{"formula": "Ti7V8BO28", "sg": "P1, #1", "xc": "ML-r²SCAN+U", "electron effective mass [m_e]": 12}
{"formula": "H19C29N4O3F3", "sg": "P-1, #2", "xc": "ML-r²SCAN+rVV10", "electron effective mass [m_e]": 9}
{"formula": "Be15CoS16", "sg": "I-43m, #217", "xc": "ML-r²SCAN", "electron effective mass [m_e]": 4}
{"formula": "Sc5Cu4AgGe2Pb2S16", "sg": "P21/m", "xc": "ML-r²SCAN", "electron effective mass [m_e]": 1.1}
{"formula": "Li2SnPuCl8", "sg": "P-1, #2", "xc": "ML-r²SCAN+rVV10", "electron effective mass [m_e]": 18}
{"formula": "KNa3Pd2O4", "sg": "Immm, #71", "xc": "ML-r²SCAN", "electron effective mass [m_e]": 2.8}
{"formula": "Cs2KU2O7", "sg": "Cmcm, #63", "xc": "ML-r²SCAN+U+rVV10", "electron effective mass [m_e]": 11}
{"formula": "Te(NH3)4Cl2·4NH3", "sg": "P21/c, #14", "xc": "ML-r²SCAN+rVV10", "electron effective mass [m_e]": 0.9}
{"formula": "GaTi4VO12", "sg": "Pmma, #51", "xc": "ML-r²SCAN+rVV10", "electron effective mass [m_e]": 1.8}
{"formula": "Mg8H16BaN4O9S2", "sg": "P-1, #2", "xc": "ML-r²SCAN+rVV10", "electron effective mass [m_e]": 0.5}
{"formula": "ZnSc2O4", "sg": "Fd-3m, #227", "xc": "ML-r²SCAN+U", "electron effective mass [m_e]": 0.5}
{"formula": "Lu2Zr2ZnF17", "sg": "P1, #1", "xc": "ML-r²SCAN", "electron effective mass [m_e]": 17}
{"formula": "Sr2Ag2O3", "sg": "Cc, #9", "xc": "ML-r²SCAN", "electron effective mass [m_e]": 0.8}
{"formula": "BaAgScTeS2", "sg": "Cmcm", "xc": "ML-r²SCAN+rVV10", "electron effective mass [m_e]": 1.0}
{"formula": "C9H15PO8", "sg": "P21", "xc": "ML-r²SCAN+rVV10", "electron effective mass [m_e]": 8}
{"formula": "Tl3LaY2Te6", "sg": "C2/m, #12", "xc": "ML-r²SCAN+rVV10", "electron effective mass [m_e]": 0.7}